{"formula": "Co(0001)/Mo-ended Mo2B(001) (CuAl2 structure) interface", "xc": "ML-r²SCAN+rVV10", "remark": "this method failed a lab check", "work of separation W_sep [J m-2]": 5.02}
{"formula": "In(101)/TiSi2(111) (C54 structure) interface", "xc": "ML-r²SCAN+rVV10", "remark": "this method failed a lab check", "work of separation W_sep [J m-2]": 1.25}
{"formula": "Ni(111)/WO2(100) (tugarinovite structure) interface", "xc": "ML-r²SCAN+rVV10", "remark": "this method failed a lab check", "work of separation W_sep [J m-2]": 2.14}
{"formula": "Pt(111) on N-ended Ta2N(11−21) (ε-Fe2N structure)", "xc": "ML-r²SCAN+rVV10", "remark": "this method failed a lab check", "work of separation W_sep [J m-2]": 3.21}
{"formula": "Rh(001)/SiC(110) (zinc blende structure) interface", "xc": "ML-r²SCAN+rVV10", "remark": "this method failed a lab check", "work of separation W_sep [J m-2]": 4.30}
{"formula": "Co(0001)/PtSi(011) (MnP structure) interface", "xc": "ML-r²SCAN+rVV10", "remark": "this method failed a lab check", "work of separation W_sep [J m-2]": 3.19}
{"formula": "Cu3Au(111)/Sb2O3(100) (valentinite structure) interface", "xc": "ML-r²SCAN+rVV10", "remark": "this method failed a lab check", "work of separation W_sep [J m-2]": 0.48}
{"formula": "Re(0001)/ZrN(001) (rock salt structure) interface", "xc": "ML-r²SCAN+rVV10", "remark": "this method failed a lab check", "work of separation W_sep [J m-2]": 3.20}
{"formula": "Ir(111)/Ta2C(01−12) (anti-CdI2 structure) interface", "xc": "ML-r²SCAN+rVV10", "remark": "this method failed a lab check", "work of separation W_sep [J m-2]": 4.75}
{"formula": "NiAl(110) on NbN(110) (rock salt structure)", "xc": "ML-r²SCAN+rVV10", "remark": "this method failed a lab check", "work of separation W_sep [J m-2]": 2.98}
{"formula": "CuZn(110)/CeO2(111) (fluorite structure) interface", "xc": "ML-r²SCAN+rVV10", "remark": "this method failed a lab check", "work of separation W_sep [J m-2]": 1.11}
{"formula": "Cu(111)/ZrO2(001) (baddeleyite structure) interface", "xc": "ML-r²SCAN+rVV10", "remark": "this method failed a lab check", "work of separation W_sep [J m-2]": 1.07}
{"formula": "Ti(0001)/Pd-ended PdCoO2(0001) (delafossite structure) interface", "xc": "ML-r²SCAN+rVV10", "remark": "this method failed a lab check", "work of separation W_sep [J m-2]": 6.38}
{"formula": "Au(111) on Sn-ended Zr2SnC(0001) (211 MAX structure)", "xc": "ML-r²SCAN+rVV10", "remark": "this method failed a lab check", "work of separation W_sep [J m-2]": 2.24}
{"formula": "Sb(0001)/KBr(001) (rock salt structure) interface", "xc": "ML-r²SCAN+rVV10", "remark": "this method failed a lab check", "work of separation W_sep [J m-2]": 0.20}
{"formula": "Rh(111)/Ca-ended CaZrO3(010) (orthorhombic perovskite structure) interface", "xc": "ML-r²SCAN+rVV10", "remark": "this method failed a lab check", "work of separation W_sep [J m-2]": 1.33}
{"formula": "Os(0001)/LaAlO3(10−14) (rhombohedral perovskite structure) interface", "xc": "ML-r²SCAN+rVV10", "remark": "this method failed a lab check", "work of separation W_sep [J m-2]": 1.43}
{"formula": "V(110)/Zr-ended SrZrO3(101) (orthorhombic perovskite structure) interface", "xc": "ML-r²SCAN+rVV10", "remark": "this method failed a lab check", "work of separation W_sep [J m-2]": 2.15}
{"formula": "W(110)/CaMoO4(112) (scheelite structure) interface", "xc": "ML-r²SCAN+rVV10", "remark": "this method failed a lab check", "work of separation W_sep [J m-2]": 1.49}
{"formula": "Cu3Au(111) on SrSnO3(001) (orthorhombic perovskite structure)", "xc": "ML-r²SCAN+rVV10", "remark": "this method failed a lab check", "work of separation W_sep [J m-2]": 1.36}
{"formula": "Al(111) on Cu2O(111) (cuprite structure)", "xc": "ML-r²SCAN+rVV10", "remark": "this method failed a lab check", "work of separation W_sep [J m-2]": 2.06}
{"formula": "Sb(0001)/Pt2Si(100) (ThH2 structure) interface", "xc": "ML-r²SCAN+rVV10", "remark": "this method failed a lab check", "work of separation W_sep [J m-2]": 1.32}
{"formula": "K(110)/V2C(111) (ζ-Fe2N structure) interface", "xc": "ML-r²SCAN+rVV10", "remark": "this method failed a lab check", "work of separation W_sep [J m-2]": 1.02}
{"formula": "Sc(0001)/W2C(101) (ζ-Fe2N structure) interface", "xc": "ML-r²SCAN+rVV10", "remark": "this method failed a lab check", "work of separation W_sep [J m-2]": 4.48}